Estimated by a model fitted to DFT

formula & symmetry & system & theory & remark & result \\
\hline
4H-SiC & P63mc, No. 186 & Ta-Te pair (Ta_Si–Te_C) & ML-estimated HSE & - & association energy (Fermi energy at the conduction band edge, energy released on pairing) 1.16 eV \\
wurtzite GaN & P63mc & interstitial Cu next to interstitial Na & estimated HSE & shallow levels aren't counted & (3+/2+) level relative to the valence band maximum 0.07 eV \\
θ-Al2O3 & - & C diffusing interstitially, neutral & surrogate r²SCAN & - & migration barrier 1.36 eV \\
baddeleyite-type HfO2 & - & vacancy-Cr pair (V_O–Cr_i) & ML-predicted HSE & - & association energy (V_O^1- + Cr_i^1- -> (V_O-Cr_i)^2-, energy released on pairing) 1.5 eV \\